These calculated values have been blurred a little, so none is exact.

The predicted binding energy of the complex (isolated defects minus complex) for (P_Si–H_i)[-2] formed from P_Si[-1] + H_i[-1] for a pair made of phosphorus at the silicon position and interstitial hydrogen in α-quartz silica (P3_221, trigonal) (remark: the host may rearrange around P_Si–H_i(-2)), using approximate DFT-HSE06, is about -0.2 eV.
Property: CBM of the second layer relative to the first layer; system: the In0.25Al0.75As0.375Sb0.625/In0.875Al0.125As interface on InP(001); approximate HSE06 with spin–orbit coupling value: about -0.87 eV.
The approximate DFT-HSE06 metastable charge-state transition level (+1/0) under the CBM for a zinc vacancy in IGZO (P2/m, monoclinic, chemically ordered alloy) (remark: the host may rearrange around v_Zn(+1); a lower state of v_Zn(+1) may be missing) is 1.37 eV.
In approximate DFT-HSE06, the charge-state transition level (-3/-4) referenced to the VBM associated with a pair made of a substitutional carbon dopant and a single vacancy in diamond-cubic germanium (remark: at or just beyond a band edge in HSE06) is about 0.70 eV.
The approximate DFT-HSE06 functional places the migration barrier for 3D percolation for Sn_i migration in strontium titanate (I4/mcm, tetragonal, tetragonal, net charge +4) at about 2.08 eV.
The value we adopt for the approximate PBE0 charge-state transition level (+4/+3) referenced to the VBM of a pair made of aluminum at the hafnium position and nitrogen at the oxygen position in ordered Hf0.5Zr0.5O2 (Pc, monoclinic, chemically ordered alloy) (remark: Al_Hf–N_O(+4) has rearranged away from the named sites) is about 1.66 eV.
